README: all listed values are machine-learned estimates of what the stated method would give and should not be cited as calculations or measurements. Some random noise has been added.

Estimated binding energy (drop in energy from two distant neutral defects to one neutral pair) for silicon containing the Sn-on-Si substitution and the W interstitial as nearest neighbours (estimated HSE06): about 0.38 eV.
Estimated r2SCAN | the Sn(100)/AlF3(01-12) (rhombohedral trifluoride structure) interface with 8.3 atoms of N per square nanometre (remark: not checked against measurements) | work of separation (relaxed separated slabs minus the joined interface, per unit area, with the impurity on its preferred side) | 0.2 J/m²
Estimated HSE06 | SiGe with an extra Au atom between lattice sites sitting right next to Al occupying one Ge site (remark: all defects neutral) | defect-defect binding energy | about 1.17 eV
Note that the estimated HSE06 pair stabilization energy (energy saved by combining two neutral defects into a neutral complex) for a single S interstitial with Cr on the Si sublattice as its nearest neighbour in SiGe (F-43m) is about 1.5 eV.
In estimated HSE06, the stepwise interstitial binding energy associated with the defect in germanium made by adding interstitial Fe to a monovacancy with four N substituted in its first shell (remark: all defects neutral) is 1.2 eV.
The table lists the estimated r2SCAN work of separation for ZrSiO4(101) (zircon structure) covered first with a sheet density of 1.1e15 H atoms per cm² and then with Au(001) (remark: not checked against measurements) as 0.4 J/m2.
When the Ag(111)-on-InTaO4(010) (wolframite structure) interface carrying B at a coverage of 2/3 ML (remark: not checked against measurements) is treated with estimated r2SCAN, the relaxed work of separation (cost per unit area of detaching the film, with the impurity on the more favourable face) is about 0.9 J/m².
Property: binding energy (neutral pair relative to its separate neutral parts, positive if bound); system: H at a site normally held by Ge directly beside Y at a site normally held by Ge in SiGe (F-43m); estimated HSE06 value: about 2.67 eV.
In the case of the TaCr2 (relaxed from COD 1527318)/Si(111) heterointerface hosting the C_i defect (remark: an idealized interface), the dopant segregation energy from estimated r2SCAN is about -2.51 eV.
We consider the nearest-neighbour pair of the Sc interstitial and a substitutional Zr atom in diamond, for which the estimated HSE06 complex binding energy (sum of the two neutral formation energies minus that of the neutral pair) is about 3.29 eV.
In the estimated r2SCAN description of a single N interstitial at the boundary between Si(111) and a film of Zr5Si3 (remark: an idealized interface), the best-site segregation energy (interface minus semiconductor interior) is about -2.87 eV.
Estimated HSE06 puts the neutral complex binding energy for a complex of As at a site normally held by Ce and Cd on the Ce sublattice at nearest-neighbour separation in CeO2 at about 2.92 eV.
Note that the estimated r2SCAN interfacial segregation energy for the P_Si substitutional defect sitting between the amorphous La0.9Ga0.1O1.5 film and the SiGe(001) surface (remark: an idealized interface; a learned potential made the glass) is about -0.4 eV.
